CaAgN (P63/mmc), interstitial Ca, in the growth that favours it most | ML-r²SCAN+rVV10 with HSE06 band edges (remark: further charges may be stable) | formation energy at the VBM for charge state +2 3.25 eV
cadmium tin phosphide (I-42d), P_{i} defect, in the growth that favours it most | ML-r²SCAN with HSE06 band edges (remark: further charges may be stable) | formation energy at the VBM for charge state +2 1.96 eV